{"formula": "Zn2Al4GeZrN8", "sg": "P1", "xc": "ML-G0W0 with spin-orbit coupling", "predicted energy gap [eV]": 4.71}